Approximate values from a learned model for real and hypothetical materials (not simulated directly).

At the ML-r²SCAN level, the (0001) surface of Sc3B4N (space group R-3m) shows an Ead of F using r²SCAN of -3.28 eV.

At the ML-r²SCAN level, a FeNi/a-SiO2 stack (remark: a learned potential made the glass) shows a rigid work of separation of 0.97 J/m^2.

At the ML-HSE level, H9C6SeN5 (space group P1) shows an ε_inf of 2.94.

According to ML-r²SCAN, NaAsS2 (space group P21/c) has a ΔHf of -0.68 eV atom⁻¹.

According to ML-r2SCAN+rVV10, Cu (001) bonded to scheelite-type CaMoO4 (001) (remark: this method failed a lab check) has a work of interfacial separation per unit area of 0.70 J/m^2.

At the ML model of the study of adsorption in HSE06 (starting from r2SCAN+rVV10's structures) level, the (001) surface of CaCsCl3F18 (space group P-1) shows a HSE06 adsorption energy of O of 3.56 eV.

At the ML-r2SCAN+rVV10 level, Hf3GaBi4 (space group P-3m1) shows a bulk modulus B of 64 GPa.

According to ML-r2SCAN with hybrid band edges, a-Si0.8Ge0.2O2/InGaAs2 (remark: a learned potential made the glass; this method failed a lab check) has a conduction band offset (Si0.8Ge0.2O2 minus InGaAs2) of 3.87 eV.

According to ML-r²SCAN, amorphous As68Y17Al15 oxynitride with 20% N (remark: a learned potential made the glass) has a formation energy per atom of -2.07 eV atom⁻¹.

According to ML-r2SCAN+rVV10 with HSE06 band edges, the point defect Al_Zn in chalcopyrite-type zinc tin antimonide (remark: further charges may be stable) has an ε(+/0) − Ev of 0.54 eV.

At the ML-r²SCAN level, ordered Zr6Al2.5Ga2.5Cu4Ni5 (space group Pmmm) shows an ωp of 2.29 eV.

At the ML-r2SCAN+rVV10 level, the (130) surface of BiCaNa3O (space group Cmcm) shows an ionisation energy of 2.60 eV.

According to ML-r2SCAN+rVV10 with HSE06 band edges, the point defect Ti_Al in Al3Ba3P5 (space group R-3c) (remark: further charges may be stable) has an ε(0/−) − Ev of 1.76 eV.

According to ML-r2SCAN+U, TiMnPtO6 (space group P-31c) has a ΔHf of -1.89 eV atom⁻¹.

At the ML-r²SCAN level, the (311) surface of TaTiPbKO6 (space group P4/mmm) shows an ionisation energy of 5.89 eV.

At the ML-r²SCAN level, ScAgBaSe3 (space group C2/m) shows a ΔHf of -1.65 eV atom⁻¹.

According to ML-r²SCAN, the (10-10) surface of CaGa2 (space group P63/mmc) has an electron work function of 2.89 eV.

According to ML-r2SCAN+rVV10, a Pa-3 RuS2 (100)/I4mm Pb2ZrTiO6 (110) [perovskite (100)] junction (remark: this method failed a lab check) has an interface separation energy of 0.97 J/m^2.

At the ML-r2SCAN+D3 level, glassy As24S62Se14 (remark: a learned potential made the glass) shows a formation energy per atom of 0.02 eV atom⁻¹.

According to ML-r2SCAN+rVV10, C9H12O3Se (space group P21) has a hole effective mass mp* of 6.8 m0.

At the ML-HSE06 on a learned potential's paths level, Cs diffusion via vacancies in CdCa3Cs4As4 (space group Imm2) (ion charge: 1, path: the easiest) shows an activation barrier for hopping of 0.41 eV.

According to ML-r²SCAN, crystalline Ta3BaC4 on amorphous Al2O3 with 4.5 O/nm² between them (remark: a learned potential made the glass; this method failed a lab check) has an effective work function (EWF) of 3.57 eV.

According to ML-r2SCAN+rVV10, the (0001) surface of GaS (space group P6122) has an ionisation energy of 6.17 eV.

At the ML-DD-RSH-CAM level, As on S's site in BS2 (space group P21/c) (remark: further charges may be stable) shows an ε(0/−) − Ev of 2.78 eV.